Properties predicted by machine learning for possibly hypothetical materials (not calculations).

ML-r²SCAN+rVV10 shifted to the HSE06 gap gives ordered Ra2MgTe0.75S2.25 (Cmc21, orthorhombic) a real part of the complex refractive index at 589 nm of 2.32.
ML-r²SCAN+rVV10 shifted to the HSE06 gap gives Ca2InGaSe5 (Cmc21) a real part of the complex refractive index at 589 nm of 2.93.
ML-r²SCAN shifted to the HSE06 gap gives MnEuSrH6 (F-43m, cubic) a real part of the complex refractive index at 589 nm of 2.49.
ML-r²SCAN shifted to the HSE06 gap gives NaMgGaF6 (P-31c) a real part of the complex refractive index at 589 nm of 1.38.